Machine-learning estimates, not calculations

At the ML-r2SCAN+rVV10 level, P-3m1 Ag2F(01-11) on Cc Cu2SiSe3(010) (remark: this method failed a lab check: work of separation) shows a work of separation per unit area of 0.9 J/m^2.
According to ML-r2SCAN+rVV10, a film of P-421c Pd4S(110) on I-42d ZnGeAs2(100) (remark: this method failed a lab check: work of separation) has a work of separation per unit area of 2.46 J/m^2.
At the ML-r2SCAN+rVV10 level, a film of Pnma SrNbO3(101) on I41/a BaMoO4(001) (remark: this method failed a lab check: work of separation) shows a work of separation per unit area of 1.83 J/m^2.
At the ML-r2SCAN+rVV10 level, a film of Pm-3m TmMg(100) on I4/mcm Zr2Ni(211) shows a work of separation per unit area of 3.01 J/m^2.
At the ML-r2SCAN+rVV10 level, a film of Pm-3m PrHg(100) on Fd-3m Si(111) (remark: this method failed a lab check: work of separation) shows a work of separation per unit area of 2.8 J/m^2.
At the ML-r2SCAN+rVV10 level, P63/mmc Ti2AlN(0001) on R-3m KPrO2(10-14) (remark: this method failed a lab check: work of separation) shows a work of separation per unit area of 1.05 J/m^2.
At the ML-r2SCAN+rVV10 level, a film of R-3m RbDyO2(10-14) on Immm RbO(011) shows a work of separation per unit area of 0.36 J/m^2.
At the ML-r2SCAN+rVV10 level, I4/mmm Ca4P2O(001) on R-3 ScCl3(0001) shows a work of separation per unit area of 0.24 J/m^2.
According to ML-r2SCAN+rVV10, a film of Cmcm NiB(010) on P4/mmm TiAlN2(001) [rock salt (100)] has a work of separation per unit area of 3.58 J/m^2.
According to ML-r2SCAN+rVV10, Im-3m Na(100) on R-3m Ba3As2O8(0001) (remark: this method failed a lab check: work of separation) has a work of separation per unit area of 0.51 J/m^2.
At the ML-r2SCAN+rVV10 level, a film of P4/mbm Ta3B2(100) on Fd-3m TiW(100) [bcc (100)] shows a work of separation per unit area of 5.64 J/m^2.
According to ML-r2SCAN+rVV10, Pm-3m VIr3(111) on P6/mmm YGa2(0001) has a work of separation per unit area of 3.75 J/m^2.
According to ML-r2SCAN+rVV10, Pnma Bi2S3(100) on Fm-3m RbCl(110) has a work of separation per unit area of 0.25 J/m^2.
At the ML-r2SCAN+rVV10 level, a film of Pm-3m BaMoO3(100) on Pm-3m TaIr3(100) shows a work of separation per unit area of 3.79 J/m^2.
According to ML-r2SCAN+rVV10, a film of I4/mmm TiAl3(101) on Fm-3m ZrC(100) has a work of separation per unit area of 2.4 J/m^2.
At the ML-r2SCAN+rVV10 level, a film of Fd-3m ScNi2(111) on R-3m GaGeTe(0001) (remark: this method failed a lab check: work of separation) shows a work of separation per unit area of 1.19 J/m^2.
At the ML-r2SCAN+rVV10 level, a film of Pm-3m NiAl(111) on R-3m Th3N4(01-15) (remark: this method failed a lab check: work of separation) shows a work of separation per unit area of 2.15 J/m^2.
According to ML-r2SCAN+rVV10, a film of I4/mmm In(110) on I4/mmm TiAl3(001) has a work of separation per unit area of 2.22 J/m^2.
At the ML-r2SCAN+rVV10 level, Pnnm Zr2Se(010) on P21/c LaVO4(010) (remark: this method failed a lab check: work of separation) shows a work of separation per unit area of 1.48 J/m^2.
At the ML-r2SCAN+rVV10 level, a film of Fddd TiSi2(001) on Fm-3m Xe(110) (remark: this method failed a lab check: work of separation) shows a work of separation per unit area of 0.25 J/m^2.
At the ML-r2SCAN+rVV10 level, Pm-3m CsAu(110) on P-3m1 Ba3MgNb2O9(11-20) shows a work of separation per unit area of 0.8 J/m^2.
At the ML-r2SCAN+rVV10 level, a film of P63/mmc RhTe(10-10) on Pmc21 InGaN2(100) [wurtzite (11-20)] (remark: this method failed a lab check: work of separation) shows a work of separation per unit area of 0.65 J/m^2.
At the ML-r2SCAN+rVV10 level, a film of Cmc21 Gd3GaO6(110) on Fd-3m Y2Ti2O7(100) shows a work of separation per unit area of 1.42 J/m^2.
At the ML-r2SCAN+rVV10 level, a film of P6/mmm YCu5(11-21) on Pm-3m HoTl(111) shows a work of separation per unit area of 2.52 J/m^2.